{"compound": "Co4Ga3SbY2", "space_group": "P-4m2, #115", "method": "ML-r2SCAN meta-GGA", "interband part of Im ε(ω) at a photon energy of 2 eV": 17}
{"compound": "Dy8As3Te4S", "space_group": "P2/m", "method": "ML-r²SCAN+rVV10", "interband part of Im ε(ω) at a photon energy of 2 eV": 4.4}
{"compound": "CaPdCuGa", "space_group": "R3m", "method": "ML-r2SCAN meta-GGA", "interband part of Im ε(ω) at a photon energy of 2 eV": 4.4}
{"compound": "Ba2Ga3NiPd4", "space_group": "P-4m2, #115", "method": "ML-r2SCAN meta-GGA", "interband part of Im ε(ω) at a photon energy of 2 eV": 13}